compound  space group  case  theory  remark  result
(211) PbSn6O12 surface  I4/m  -  ML-RPBE  -  E_ads(H) from RPBE -0.54 eV
F-43m BN(110) on P6/mmm YB2(10-11)  -  -  ML-r2SCAN+rVV10  this method failed a lab check  ideal work of separation 1.71 J m⁻²
MnNbO4  I41md  -  ML-r2SCAN+U  -  B_0 195 GPa
Ti2SiB  P63/mmc  -  ML-DFT-r2SCAN  -  estimated E_g 0.00 eV
SrAc3MgGaO8  Amm2  -  ML-DFT-HSE06  -  estimated E_g 4.54 eV
ErTiBi13S20O3  P1  interstitial Ag  an ML model of the study of a defect (r2SCAN, against HSE06's band edges)  further charges may be stable  energy of formation of the defect with the Fermi energy at the gap centre, in the growth limit that favours it 0.25 eV
(310) Li3Be6Al6V3W6N22 surface  Cmcm  -  ML-DFT-r2SCAN  -  ionization potential 3.73 eV
Hf3Ta4Rh9W6  P-3m1  -  ML-DFT-r2SCAN  -  estimated E_g 0.00 eV